ML-r2SCAN with hybrid band edges predicts that a film of amorphous Hf$_{0.9}$Er$_{0.1}$O$_{1.95}$ on GaN (remark: a learned potential made the glass; this method failed a lab check; 4f levels left out) has a conduction band offset (CBO, Hf$_{0.9}$Er$_{0.1}$O$_{1.95}$ relative to GaN) of 1.85 eV.